Machine-learning estimates, not calculations

ML-estimated HSE06 gives substitutional In on the Zr site adjacent to W on the Zr sublattice in monoclinic ZrO2 (space group P21/c) (remark: shallow levels aren't counted) a thermodynamic charge transition level (+2/+1) from the valence band of 0.25 eV. estimated HSE06 predicts that a complex of Sc substituting for Al and Y at an Al site in corundum (Al2O3) (remark: shallow levels aren't counted) has a transition level above valence band (+1/0) of 0.56 eV. estimated HSE06 predicts that the Ca_Hf-P_Hf pair in monoclinic HfO2 (space group P21/c) (remark: shallow levels aren't counted) has a transition level above valence band (-1/-3) of 4.51 eV.